| Crystal | Space group | Method | Remark | Result |
|---|---|---|---|---|
| ML BiOBr contacted by RuO$_2$(110) | - | ML-r2SCAN+rVV10 with HSE06 band edges | this method failed a lab check | Schottky barrier to the conduction band 0.31 eV |
| Lu$_3$W/a-SiO$_2$ gate stack | - | ML-DFT (r2SCAN) | a learned potential made the glass; this method failed a lab check | effective gate work function φ$_m$,eff 3.28 eV |
| Mg1 Ru2 Te5 | Pmn2$_1$, orthorhombic | ML-hybrid DFT (HSE06) | - | predicted energy gap 0.92 eV |
| Ag2 Cs1 O18 P6 | C2/m, monoclinic | ML-hybrid DFT (HSE06) | - | predicted energy gap 1.42 eV |
| Be1 Mg2 S4 Tl2 | Pbcn, orthorhombic | ML-r2SCAN+rVV10 | - | shear modulus of elasticity 16.4 GPa |
| Li3 O5 Ti2 | Immm, orthorhombic | ML-hybrid DFT (HSE06) | - | predicted energy gap 0.08 eV |
| PrMgSn | I4/mmm | ML-DFT (r2SCAN) | - | Drude plasma frequency 2.67 eV |
| Al4 Ba3 O9 | P-31c, trigonal | ML-DFT (r2SCAN) | - | ε$_∞$ 3.03 |
| As4 Ca2 Cu3 Mg1 | P-4m2, tetragonal | ML-DFT (r2SCAN) | - | predicted energy gap 0.00 eV |
| Ibam SiS$_2$(010) on a Cmc2$_1$ SrSb$_2$Nb$_2$O$_9$(100) substrate | - | ML-r2SCAN+rVV10 with HSE06 band edges | - | hole barrier from SiS$_2$ into SrSb$_2$Nb$_2$O$_9$ 0.90 eV |
| InZnF3 | I4/mcm | ML-PBEsol+U | - | low-frequency dielectric constant 48.8 |
| Am1 Br7 Ti1 | P2$_1$, monoclinic | ML-r2SCAN+U | - | hole effective mass m$_h$* 7.4 m₀ |